Compound & Method & Remark & Electron barrier [eV] \\
\hline
PtZn/Si(111) & ML-r2SCAN with HSE06 band edges & this method failed a lab check & 0.69 \\
ZrGa/AlN(10-10) & ML-r2SCAN with HSE06 band edges & this method failed a lab check & 2.51 \\
La3In/Si(111) & ML-r2SCAN with HSE06 band edges & this method failed a lab check & 0.29 \\
Sc5Si3 on H-terminated diamond(111) & ML-r2SCAN with HSE06 band edges & this method failed a lab check & 4.49 \\